The following values are all machine-learning estimates of the named functional's results, rather than calculations or measurements. Some random noise has been added.

For the total association energy (energy released when the vacancy and all dopants come together, all species neutral) for the dopant-decorated vacancy Be2NV in silicon, the surrogate HSE06 value is about 5.7 eV.
As for an overlayer of Cr(110) on N-ended antiperovskite-type Ti3AlN(001) with 1.3e15 Ti atoms per square centimetre at the buried interface (remark: not checked against measurements), the relaxed film-substrate work of separation with surrogate r2SCAN comes out at 3.51 J/m2.
Going by surrogate r2SCAN, the relaxed separation energy per unit area for Sb(0001) on fluorite-type CaF2(111) with 14.0 atoms of Mg per square nanometre between them (remark: not checked against measurements) should be about 0.6 J/m².
[surrogate HSE06] The association energy (energy released on pairing, with all species neutral) for a defect pair in bixbyite Y2O3 with the Zr_i defect next to Ru at a site normally held by Y is 5.0 eV.
Surrogate HSE06 | a vacancy whose nearest neighbours include one In and two Bi in silicon | full dissociation energy (cost of separating the cluster into a vacancy and individual dopants, all neutral) | 5.3 eV
System: one Al atom in an interstitial position where NbCo2Ga (relaxed from COD 1524143) meets Si(001) (remark: an idealized interface); functional: surrogate r2SCAN; solute segregation energy (energy with the dopant at its preferred interface site less that with it in the semiconductor): -1.8 eV.
The surrogate r2SCAN prediction for the relaxed work of separation of the Mo(110)/Ga2O3(100) (β-gallia structure) boundary decorated with 2.8e14 Cl atoms per square centimetre (remark: not checked against measurements) is about 0.2 J/m2.
Property: neutral-pair binding energy (positive when the pair is more stable than its separate neutral parts); system: the nearest-neighbour configuration of W at an interstitial site and Y at a site normally held by Zr in HfZrO4; surrogate HSE06 value: 4.6 eV.
